Surrogate-model predictions

crystal; symmetry; case; functional; remark; result
diamond-cubic carbon; Fd-3m; beryllium interstitial migration, neutral charge state; ML-estimated r²SCAN; -; migration barrier 1.89 eV
beta-Ga2O3; C2/m; Hf on Ga's site next to interstitial Cl; ML-estimated HSE06; -; pair binding energy (> 0 is attractive) for Hf_{Ga}^{+} + Cl_{i}^{-} → (Hf_{Ga}–Cl_{i})^{0} 0.93 eV
zincblende zinc telluride; F-43m; tellurium-vacancy-assisted migration of tellurium-site fluorine, 1+ charge state; estimated r²SCAN; -; migration barrier 1.91 eV
wurtzite zinc monoxide; -; nearest-neighbor Ni_{i}–Ca_{Zn} pair; ML-predicted HSE06; shallow levels aren't counted; transition level ε(+/0) measured from the VBM 2.28 eV
zircon-type ZrSiO4; -; nearest-neighbor N_{O}–C_{Zr} pair; ML-estimated HSE06; shallow levels aren't counted; transition level ε(+/0) measured down from the CBM 4.19 eV
zinc-blende GaAs; F-43m; Cl on As's site next to a vacancy of As; ML-estimated HSE06; shallow levels aren't counted; transition level ε(3+/+) measured from the VBM 0.14 eV
h-BN; P63/mmc; O on N's site next to Y on B's site; estimated HSE06; -; pair binding energy (> 0 is attractive) for O_{N}^{0} + Y_{B}^{-} → (O_{N}–Y_{B})^{-} 3.34 eV
2H-tungsten(IV) selenide; -; nearest-neighbor Zr_{W}–Ga_{W} pair; ML-estimated HSE06; -; pair binding energy (> 0 is attractive) for neutral defects 0.66 eV
SiC; F-43m; Sn migration by the interstitial mechanism, 3C, charge 0; ML-r²SCAN; -; migration barrier 2.24 eV
theta-aluminum(III) oxide; -; nearest-neighbor Fe_{i}–Al_{O} pair; surrogate HSE06; -; pair binding energy (> 0 is attractive) for Al_{O}^{2+} + Fe_{i}^{+} → (Al_{O}–Fe_{i})^{3+} 0.56 eV
baddeleyite-type hafnium(IV) oxide; -; nearest-neighbor I_{O}–C_{O} pair; surrogate HSE06; -; pair binding energy (> 0 is attractive) for Fermi level at the host's own trapped hole's level -3.26 eV
low quartz (silicon(IV) oxide); -; nearest-neighbor O_{i}–Li_{i} pair; estimated HSE06; shallow levels aren't counted; transition level ε(+/0) measured from the VBM 2.7 eV
ZrO2; P21/c; S migration by the interstitial mechanism, monoclinic, charge 0; ML-estimated r²SCAN; -; migration barrier 1.82 eV
zincblende indium monophosphide; -; nearest-neighbor Na_{In}–N_{P} pair; ML-HSE06; -; pair binding energy (> 0 is attractive) for N_{P}^{0} + Na_{In}^{2-} → (N_{P}–Na_{In})^{2-} 0.59 eV
monoclinic HfZrO4 (hafnium zirconate); Pc; nearest-neighbor W_{Hf}–Ba_{Hf} pair, ordered arrangement of the alloy atoms; ML-HSE06; -; pair binding energy (> 0 is attractive) for Ba_{Hf}^{+} + W_{Hf}^{2+} → (Ba_{Hf}–W_{Hf})^{3+} -0.07 eV
BeO; P63mc; I migration by the interstitial mechanism, wurtzite, charge +1; ML-predicted r²SCAN; -; migration barrier 1.84 eV
rutile titanium(IV) oxide; P42/mnm; nearest-neighbor Y_{Ti}–C_{Ti} pair; estimated HSE06; shallow levels aren't counted; transition level ε(0/-) measured from the VBM 0.66 eV
rhombohedral LaAlO3; R-3c; Ge on La's site next to Li on Al's site; ML-estimated HSE06; shallow levels aren't counted; transition level ε(2+/+) measured from the VBM 0.47 eV
bixbyite diindium trioxide; Ia-3; germanium interstitial migration, 4+ charge state; ML-HSE06; -; migration barrier 1.5 eV
A-type lanthanum sesquioxide; -; nearest-neighbor Sc_{La}–Mn_{La} pair; ML-predicted HSE06; -; pair binding energy (> 0 is attractive) for neutral defects 0.25 eV
monoclinic InGaZnO4 (indium gallium zinc oxide); P2/m; nearest-neighbor Sr_{Ga}–Mn_{Zn} pair, ordered arrangement of the alloy atoms; ML-HSE06; -; pair binding energy (> 0 is attractive) for Mn_{Zn}^{+} + Sr_{Ga}^{-} → (Mn_{Zn}–Sr_{Ga})^{0} 0.56 eV
wurtzite aluminium nitride; -; nearest-neighbor Be_{Al}–As_{Al} pair; ML-predicted HSE06; -; pair binding energy (> 0 is attractive) for Fermi energy at mid-gap 1.23 eV
rutile tin(IV) oxide; P42/mnm; nearest-neighbor Cu_{i}–Li_{Sn} pair; ML-HSE06; -; pair binding energy (> 0 is attractive) for Li_{Sn}^{-} + Cu_{i}^{2+} → (Li_{Sn}–Cu_{i})^{+} 3.26 eV
cubic BAs; F-43m; Be on B's site next to F on As's site; ML-estimated HSE06; -; pair binding energy (> 0 is attractive) for Be_{B}^{-} + F_{As}^{+} → (Be_{B}–F_{As})^{0} 1.78 eV
zincblende aluminium arsenide; -; nearest-neighbor N_{i}–V_{As} pair; ML-estimated HSE06; shallow levels aren't counted; transition level ε(2+/+) measured from the VBM 0.5 eV
zincblende gallium(III) antimonide; -; nearest-neighbor Si_{Sb}–Cl_{Sb} pair; estimated HSE06; -; pair binding energy (> 0 is attractive) for Fermi energy at the conduction band edge 0.12 eV
tungstenite (tungsten(IV) sulfide); P63/mmc; nearest-neighbor O_{S}–Cd_{W} pair; ML-estimated HSE06; shallow levels aren't counted; transition level ε(-/2-) measured down from the CBM 0.8 eV
fcc copper; Fm-3m; copper-vacancy-assisted migration of copper-site chlorine; ML-r²SCAN; -; migration barrier 0.71 eV
α-tin(II) oxide; -; nearest-neighbor S_{O}–Ba_{Sn} pair; ML-predicted HSE06; -; pair binding energy (> 0 is attractive) for Ba_{Sn}^{0} + S_{O}^{0} → (Ba_{Sn}–S_{O})^{0} -0.04 eV
rocksalt magnesium monoxide; Fm-3m; magnesium-vacancy-assisted migration of magnesium-site arsenic, 1- charge state; surrogate r²SCAN; -; migration barrier 2.52 eV
garnet Y3Al5O12; Ia-3d; tantalum interstitial migration, neutral charge state; ML-HSE06; -; migration barrier 1.09 eV
sphalerite (zinc monosulfide); -; nearest-neighbor Mg_{Zn}–Ag_{Zn} pair; ML-predicted HSE06; -; pair binding energy (> 0 is attractive) for Ag_{Zn}^{0} + Mg_{Zn}^{0} → (Ag_{Zn}–Mg_{Zn})^{0} 0.1 eV